{"formula": "tetragonal GeScSr", "sg": "#139", "xc": "ML-r²SCAN", "bulk elastic modulus [GPa]": 47.6}